Estimates for ideal, clean interfaces

At the estimated r2SCAN+rVV10 level, tetragonal BaNb7O9(001) with a L10 MnPt(001) overlayer shows a work of separation W_sep of 2.32 J m⁻².

At the estimated r2SCAN+rVV10 level, tetragonal Ba4As2O(110) with a bcc Nb(110) overlayer (remark: this method failed a lab check: work of separation) shows a work of separation W_sep of 1.05 J m⁻².

At the estimated r2SCAN+rVV10 level, rhombohedral KTbS2(0001) with a cubic RuAl(110) overlayer (remark: this method failed a lab check: work of separation) shows a work of separation W_sep of 0.38 J m⁻².

At the estimated r2SCAN+rVV10 level, rhombohedral PdCoO2(01-12) with a pyrite-type PdAs2(110) overlayer shows a work of separation W_sep of 1.46 J m⁻².

According to estimated r2SCAN+rVV10, cubic TlBr(110) with a trigonal CaI2(0001) overlayer has a work of separation W_sep of 0.21 J m⁻².

According to estimated r2SCAN+rVV10, orthorhombic Si2N2O(100) with a monoclinic Ta6S(100) overlayer (remark: this method failed a lab check: work of separation) has a work of separation W_sep of 3.33 J m⁻².

At the estimated r2SCAN+rVV10 level, Fd-3m HfW2(111) on P42/mnm RuO2(110) shows a work of separation W_sep of 5.04 J m⁻².

At the estimated r2SCAN+rVV10 level, Fm-3m Al(100) on Fm-3m KBr(100) (remark: this method failed a lab check: work of separation) shows a work of separation W_sep of 0.24 J m⁻².